## Mn [#217], V at infinite dilution
ML-r2SCAN results
enthalpy of dissolution of the solute from its elemental form: -0.43 eV